{"formula": "HgInAlSe4", "sg": "I-4", "xc": "ML-r2SCAN+rVV10", "mean lattice thermal conductivity with one isotope of each element at 300 K by the Boltzmann equation in r2SCAN [W/(m K)]": 1.7}
{"formula": "BiS2", "sg": "C2/m", "xc": "ML-r2SCAN+rVV10", "mean lattice thermal conductivity with one isotope of each element at 300 K by the Boltzmann equation in r2SCAN [W/(m K)]": 1.9}
{"formula": "Au3Ga on amorphous HfO2 with 2 O/nm² between them", "xc": "ML-DFT-r2SCAN", "remark": "a learned potential made the glass", "unrelaxed work of separation [J/m²]": 2.3}
{"formula": "YHf₂Ni₂", "sg": "No. 139", "xc": "ML-DFT-r2SCAN", "plasma frequency [eV]": 4.0}
{"formula": "glassy germanium-arsenic-sulfur (16 at.% Ge, 17 at.% As and 67 at.% S)", "xc": "ML-r2SCAN+D3", "remark": "a learned potential made the glass", "formation energy [eV/atom]": -0.2}
{"formula": "FeAl₃Si₂ (110) [Pbcn] grown on Sr₂NI (101̄1) [R3̄m], lattice match 2", "xc": "ML-r2SCAN+rVV10", "remark": "this method failed a lab check", "work of separation [J/m²]": 0.9}
{"formula": "Sr₄Ca₂Al₃O₉F₃", "sg": "No. 129", "xc": "ML-DFT-HSE06", "estimated band gap [eV]": 5.2}
{"formula": "Y₄HfNb₂O₁₂", "sg": "No. 12", "xc": "ML-DFT-r2SCAN", "remark": "without LO-TO splitting", "highest zone-center phonon [cm-1]": 752}
{"formula": "Cu₂MgSiSeS₃", "sg": "No. 8", "xc": "ML-DFT-r2SCAN", "mean lattice thermal conductivity with one isotope of each element at 300 K by the Boltzmann equation in r2SCAN [W/(m K)]": 5}
{"formula": "TiZr₇C₈", "sg": "No. 225", "xc": "ML-DFT-r2SCAN", "estimated band gap [eV]": 0.0}
{"formula": "La₂W₂O₉", "sg": "No. 2", "case": "Li in an interstitial position (Liᵢ)", "xc": "an ML model of the study of a defect (r2SCAN, against HSE06's band edges, with one trapped carrier's self-interaction removed)", "remark": "further charges may be stable", "defect's formation energy in mid-gap, under the growth that favours it [eV]": -0.7}
{"formula": "AlAs₁₋ₓPₓ (x = 0.1875)/Si₁₋ₓSnₓ (x = 0.0625) interface, (110) orientation, at the in-plane lattice constant of AlAs₀.₅P₀.₅", "xc": "ML-HSE06 + SOC", "remark": "this method failed a lab check", "hole barrier from the first layer into the second [eV]": -0.6}
{"formula": "film of Co₃Sc on a-HfO₂", "xc": "ML-DFT-r2SCAN", "remark": "a learned potential made the glass", "unrelaxed work of separation [J/m²]": 3.4}
{"formula": "Pu₂CuFe₈", "sg": "No. 123", "xc": "ML-DFT-PBEsol", "shear modulus [GPa]": 64}
{"formula": "Na₃Tl₃HgI₂F₈", "sg": "No. 12", "xc": "ML-r2SCAN+rVV10", "estimated band gap [eV]": 2.0}
{"formula": "LuPoF", "sg": "No. 166", "xc": "ML-DFT-r2SCAN", "static dielectric constant": 18}
{"formula": "Zn2Sn2Ir2O9", "sg": "Cmmm", "xc": "ML-DFT-HSE06", "formation energy [eV/atom]": -1.2}
{"formula": "La₃Mo₄O₁₆F", "sg": "No. 2", "case": "S replacing F (S_F), in the growth that favours it most", "xc": "ML-r2SCAN with HSE06 band edges", "remark": "further charges may be stable", "formation energy with Fermi level in mid gap [eV]": 1.8}
{"formula": "Mg₂Mn₃N₅", "sg": "No. 71", "case": "(0 1 5) surface plane", "xc": "ML-DFT-PBEsol", "work function [eV]": 4.0}
{"formula": "Lu₂CuMgO₅", "sg": "No. 187", "xc": "ML-r2SCAN+U", "formation energy [eV/atom]": -2.9}
{"formula": "CuSnP", "sg": "No. 62", "case": "(0 0 1) surface plane", "xc": "ML-r2SCAN+rVV10", "surface energy [J/m2]": 0.6}
{"formula": "OsB₂/Ga₂AsSb (001)", "xc": "ML-r2SCAN with HSE06 band edges", "remark": "this method failed a lab check", "electron barrier [eV]": 0.0}
{"formula": "amorphous As50Si25Se25", "xc": "ML-r2SCAN with HSE06's shift", "remark": "a learned potential made the glass; this method failed a lab check", "estimated Tauc gap [eV]": 1.4}
{"formula": "Sc₂NiW₆", "sg": "No. 65", "xc": "ML-DFT-r2SCAN", "formation energy [eV/atom]": 0.0}